NaMo2(PO4)3 in Cm, W incorporated on the Mo sublattice by ML-HSE (remark: further charges may be stable) -> (+/0) donor level above the valence band 0.96 eV
ZnRh2Se4 in Fd-3m, Br on Se's site by ML-HSE (remark: further charges may be stable) -> (+/0) donor level above the valence band 1.20 eV